ML-HSE06 gives the (0001) surface of Na2TeI6 (P312) (from the bulk band edges) an IP of 6.71 eV.

ML-r²SCAN+rVV10 with HSE06 band edges predicts that a tetragonal Nb3Si(100) contact on cubic C(110), lattice match 3 (remark: this method failed a lab check) has an n-SBH of 4.26 eV.

ML-HSE06 predicts that trigonal SrHgSbS5 (P3221) has a predicted electronic band gap of 1.20 eV.

ML-r²SCAN+rVV10 gives cubic Na3ClS (Pm-3m) a hole eff. mass of 2.06 m_e.

ML-r2SCAN predicts that monoclinic Li4CoGeO6 (C2) has a r2SCAN-calculated ε_inf of 5.04.

ML-r²SCAN+rVV10 predicts that orthorhombic Ba2BiCuS5 (Cmc21) has a formation enthalpy of -1.23 eV per atom.

ML-r²SCAN+U predicts that monoclinic Be2Se3O8 (C2/m) has a formation enthalpy of -1.45 eV per atom.

ML-r²SCAN+U predicts that monoclinic CaMoSbO6 (C2/c) has a hole eff. mass of 7.8 m_e.

ML-HSE06 predicts that O on Mg's site in Mg2TeO (I-42d) (remark: further charges may be stable) has a (+1/0) thermodynamic transition level above the valence band edge of 0.74 eV.

ML-r2SCAN predicts that orthorhombic Y2Cd3In3 (Pmmm) has a bulk elastic modulus of 64 GPa.

ML-r²SCAN+rVV10 predicts that amorphous Ti55Ba22Si14Bi9 oxide (remark: a learned potential made the glass) has a mass density of 4.59 g/cc.

ML-r2SCAN predicts that the (001) surface of Sr2MnO4 (I4/mmm) has an IP of 3.68 eV.

ML-r²SCAN+rVV10 predicts that RbSr3O(C3)2F3 (I-4) has a predicted electronic band gap of 2.43 eV.

ML-r²SCAN+rVV10 gives monoclinic Cu5S3 (P21) a predicted electronic band gap of 0.00 eV.

ML-r2SCAN gives a neutral K vacancy in K2O2 (P63/mmc) (K-rich) a defect formation enthalpy ΔHf of 2.44 eV.

ML-r²SCAN+rVV10 predicts that the VN(100)/1L-ZrSe3 contact has a rigid work of separation of 1.05 J/m^2.

ML-r2SCAN gives the (30-31) surface plane of hexagonal YPt2Al3 (P6/mmm) a work function Φ of 4.06 eV.

ML-r²SCAN with HSE06 band edges gives V3Ir on InGaAs2(001) (remark: this method failed a lab check) an n-SBH of 0.01 eV.

ML-r2SCAN predicts that trigonal Ca3Mo4RhN9 (P3) has a predicted electronic band gap of 0.05 eV.

ML-r2SCAN gives AlCu6Sc5 (P-3m1) a room-temperature resistivity of 43.5 μΩ·cm.

ML-r2SCAN gives trigonal SrCaO(O2) (P3m1) (remark: without LO-TO splitting) a highest-frequency Γ mode without LO–TO splitting of 841 cm-1.

ML-r2SCAN gives a neutral tungsten-site vacancy (VW) in orthorhombic Nb7Si4Ru3W4 (Pmma) (W-rich) a defect formation enthalpy ΔHf of 2.12 eV.

ML-HSE06 gives Nb on Ti's site in Bi2Ti2O7 (C2/m) (remark: further charges may be stable) a (0/-1) thermodynamic transition level above the valence band edge of 3.51 eV.

ML-r²SCAN+D4 gives hexagonal TiTe2 (P63/mmc) a modulus of elasticity in shear of 15.9 GPa.

ML-r²SCAN+rVV10 with HSE06 band edges gives tetragonal CuGaS2(101) covered by cubic ScPtSb(110), lattice match 2 a valence-band edge of ScPtSb above that of CuGaS2 of 1.21 eV.

ML-HSE06+D3 predicts that tetragonal SrAgP (I41md) has a total (electronic + ionic) dielectric constant of 19.0.

ML-r²SCAN+rVV10 predicts that amorphous In0.11Ge0.09Se0.8 (remark: a learned potential made the glass) has a ΔE_form of -0.15 eV per atom.

ML-r2SCAN gives monoclinic K4(H2As2O7)2·H2O (C2/c) a hole eff. mass of 26.6 m_e.

ML-HSE06 + SOC predicts that the Ga0.1875In0.8125As/Cd0.8125Zn0.1875Se interface, (001) orientation, at the in-plane lattice constant of InP (remark: this method failed a lab check) has a conduction-band edge of Zn0.1875Cd0.8125Se above that of In0.8125Ga0.1875As of 0.21 eV.

ML-r²SCAN+rVV10 gives monoclinic ZnGa2Te4 (Pc) a mean κ_lat at 300 K with no phonon–isotope scattering (r2SCAN phonon BTE) of 5.0 W/m-K.

ML-r2SCAN predicts that triclinic Sr3GaB2H3O9 (P-1) has a total (electronic + ionic) dielectric constant of 8.6.

ML-r²SCAN with HSE06 band edges gives a nitrogen-on-selenium substitution (NSe) in monoclinic Ag2PSe3 (C2/m) (in the growth that favours it most) (remark: further charges may be stable) a formation energy with the Fermi level at midgap of 2.17 eV.